Rough figures, taken from calculations and perturbed at random.

For reference, the approximate HSE06 pair binding energy for neutral defects (positive = bound) for Bi on Ge's site next to C on Ge's site in diamond-cubic Ge (Fd-3m) is 0.3 eV.
For the MgSSe (Se fraction 0.5)/GaAs heterojunction (substrate: GaAs(110)), approximate HSE06 + SOC gives the VBO (MgS0.5Se0.5 − GaAs) as about -1.85 eV.
When Be on Ga's site next to Sn on Ga's site in wurtzite GaN (P63mc) is treated with approximate HSE06, the pair binding energy for neutral defects (positive = bound) is 3.03 eV.
Evaluating the energy to transfer the dopant from the Si0.75Ge0.25 interior to the interface for F as an interstitial at the interface of Si0.75Ge0.25 on Si(110) (0.6×10¹⁴ per cm²) (remark: the alloy is an ordered stand-in) with approximate r²SCAN gives about -0.02 eV.
Question: For C_{P}-H_{i} in In1 P1, what is the pair binding energy for neutral defects (positive = bound) in approximate HSE06? Answer: 2.51 eV.
Turning to MoSi2 deposited on Si (001), with Y segregation (remark: this method failed its lab check), the approximate r2SCAN with HSE06 band edges p-type SBH amounts to 0.41 eV.
For Mg_{Sc}-V_{Sc} in C-type Sc2O3, we find the approximate HSE06 metastable (-2/-3) charge transition level above the VBM to be 2.47 eV.
Within the approximate r²SCAN approximation, the energy to transfer the dopant from the Al0.25Ga0.75N interior to the interface for the Al0.25Ga0.75N/GaN(0001) heterojunction with an interfacial O_N defect (incorporated dose: 0.95x10^14 at/cm2) takes the value -0.1 eV.
Modelling cubic Ar (111)/rhombohedral MoS2 (0001) with approximate r2SCAN+rVV10 with HSE06 band edges, one finds that the CBO (Ar − MoS2) is about 3.23 eV.
